Properties predicted by machine learning (not first-principles results).

BiMg₂Ge [Amm2] was studied in ML-r2SCAN meta-GGA, where its bare conduction-electron plasma energy Ep equals 5.29 eV.
Within ML-r2SCAN meta-GGA, Ni₁₆Cu₆In₈La₆Sr [P6̄m2] is found to have a bare conduction-electron plasma energy Ep of 2.91 eV.
Rh₄SnNiGa₃Sc₇ [P2₁/m] was studied in ML-r2SCAN meta-GGA, where its bare conduction-electron plasma energy Ep equals 3.02 eV.
Within ML-r2SCAN meta-GGA, ZrMgSi [I4/mmm] is found to have a bare conduction-electron plasma energy Ep of 3.78 eV.
Within ML-r2SCAN meta-GGA, Ga₇NiY₂ [P4mm] is found to have a bare conduction-electron plasma energy Ep of 3.49 eV.
Within ML-r2SCAN meta-GGA, Cr2GeTe [P63/mmc] is found to have a bare conduction-electron plasma energy Ep of 2.58 eV.
Ag₉Al₃₆Mg₄Sr₄O₂₄ [P4/nmm] was studied in ML-r2SCAN meta-GGA, where its bare conduction-electron plasma energy Ep equals 2.79 eV.
Sc2B [P-6m2] was studied in ML-r2SCAN meta-GGA, where its bare conduction-electron plasma energy Ep equals 2.70 eV.
Within ML-r2SCAN meta-GGA, Zr₄PdC₂Bi [P6̄m2] is found to have a bare conduction-electron plasma energy Ep of 3.77 eV.
Y11Mg5Re2Si4As7 [P2/m] was studied in ML-r2SCAN meta-GGA, where its bare conduction-electron plasma energy Ep equals 1.64 eV.
Within ML-r2SCAN meta-GGA, Ni2RhGe [P4/mmm] is found to have a bare conduction-electron plasma energy Ep of 3.33 eV.
Pt₃Al [Pm3̄m] was studied in ML-r2SCAN meta-GGA, where its bare conduction-electron plasma energy Ep equals 4.88 eV.
GaCr₃N [Fmm2] was studied in ML-r2SCAN meta-GGA, where its bare conduction-electron plasma energy Ep equals 2.20 eV.
Within ML-r2SCAN meta-GGA, Ga₅Tl₂Al₁₅Ti₄Hf₁₂Sb₆ [C2] is found to have a bare conduction-electron plasma energy Ep of 2.44 eV.
Sc₂RhP [P4/mmm] was studied in ML-r2SCAN meta-GGA, where its bare conduction-electron plasma energy Ep equals 4.10 eV.
Rh₂Al₁₂TaO₂ [P4/mmm] was studied in ML-r2SCAN meta-GGA, where its bare conduction-electron plasma energy Ep equals 3.57 eV.
Within ML-r2SCAN meta-GGA, Al₂CaSi₂ [I4/mmm] is found to have a bare conduction-electron plasma energy Ep of 3.69 eV.
BiInCa₂Sb [P2₁/m] was studied in ML-r2SCAN+rVV10, where its bare conduction-electron plasma energy Ep equals 3.52 eV.
Ti₂Y₃SeS₇ [F4̄3m] was studied in ML-r2SCAN meta-GGA, where its bare conduction-electron plasma energy Ep equals 0.94 eV.
Within ML-r2SCAN meta-GGA, Al₃Rh₂Sc₂ [R3̄m] is found to have a bare conduction-electron plasma energy Ep of 4.06 eV.
CaPdAgIn [P-3m1] was studied in ML-r2SCAN meta-GGA, where its bare conduction-electron plasma energy Ep equals 5.87 eV.
Within ML-r2SCAN+rVV10, HgIn₂I [Cmcm] is found to have a bare conduction-electron plasma energy Ep of 3.37 eV.
AlRu₅Nb₂Si₂ [P4/mbm] was studied in ML-r2SCAN meta-GGA, where its bare conduction-electron plasma energy Ep equals 2.79 eV.
Co2NiGa4 [R-3m] was studied in ML-r2SCAN meta-GGA, where its bare conduction-electron plasma energy Ep equals 4.19 eV.
Within ML-r2SCAN meta-GGA, Ca₃SbSe₂ [Immm] is found to have a bare conduction-electron plasma energy Ep of 3.10 eV.
Zn2In2Ga3 [C2/m] was studied in ML-r2SCAN meta-GGA, where its bare conduction-electron plasma energy Ep equals 8.54 eV.
Zn₂Fe₂SiMoRu₂ [I4/mmm] was studied in ML-r2SCAN meta-GGA, where its bare conduction-electron plasma energy Ep equals 2.57 eV.
Within ML-r2SCAN meta-GGA, B₂PtMg [Amm2] is found to have a bare conduction-electron plasma energy Ep of 4.53 eV.
Within ML-r2SCAN meta-GGA, RhPtTi [Cmcm] is found to have a bare conduction-electron plasma energy Ep of 4.14 eV.
FePt₅Ge [P4/mmm] was studied in ML-r2SCAN meta-GGA, where its bare conduction-electron plasma energy Ep equals 3.82 eV.
AuPt₃Ca₃As₄ [Pmmm] was studied in ML-r2SCAN meta-GGA, where its bare conduction-electron plasma energy Ep equals 3.08 eV.
Within ML-r2SCAN meta-GGA, Sn₄IrPt₂ [C2/m] is found to have a bare conduction-electron plasma energy Ep of 4.86 eV.